# Approximate values from a learned model for real and hypothetical materials

## RbLiY2GeRuAu [Amm2]
ML-DFT (r2SCAN) results
−ε′/ε″ (633 nm): 0.05

## BaMnTa2O8 [C2/m, No. 12]
ML-r2SCAN+U results
Curie-Weiss temperature θ_CW: -3 K

## VNi6Pt [P312, No. 149]
ML-DFT (r2SCAN) results
absorptive part of the interband relative permittivity at 5 eV: 6.08

## Ir2SiAs [Pmc2_1, No. 26]
ML-DFT (r2SCAN) results
mean sound speed: 3.08 km s⁻¹

## Ir3RhIn2 [P4/mmm, No. 123]
ML-DFT (r2SCAN) results
bandgap calculated with spin–orbit coupling (SOC): 0.00 eV

## VAuRuPd [Pmmm, No. 47]
ML-DFT (r2SCAN) results
absorptive part of the interband relative permittivity at 5 eV: 6.05

## Zr3NbCrNiRh4 [P3m1, No. 156]
ML-DFT (r2SCAN) results
ρλ figure of merit along the worst transport axis: 30.0 ×10⁻¹⁶ Ω m²

## SrSc2 [Fd-3m]
ML-DFT (r2SCAN) results
R at λ = 450 nm: 49.2 %

## Rh5PtTi6 [Cmmm, No. 65]
ML-DFT (r2SCAN) results
Debye temperature θ_D: 350 K

## SrAl8In2Cu2 [I4/mmm, No. 139], neutral missing aluminum atom, Al-rich
ML-DFT (r2SCAN) results
energy of formation with atoms fixed at their unrelaxed positions: 0.72 eV

## V6NiSb2 [P-62m, No. 189]
ML-DFT (r2SCAN) results
energy width ΔE of the hyperbolic window: 0.000 eV

## TmAgS2 [I4_1md, No. 109], thulium-on-sulfur antisite
ML-DD-RSH-CAM results
remark: further charges may be stable; 4f levels left out
(+1/0) thermodynamic transition level below the conduction band edge: 0.67 eV